Calculated results with some random noise added

compound; space group; case; method; result
4H-SiC; P63mc; Be on Si's site next to N on C's site; approximate DFT-HSE06; (-/0) charge transition level above the VBM 0.65 eV
wurtzite GaN; P6_3mc; nitrogen-silicon pair (N(i)–Si(Ga)); approximate DFT-HSE06; E_b for (Si(Ga)-N(i))^•• from Si(Ga)^• + N(i)^• (positive = bound) -0.16 eV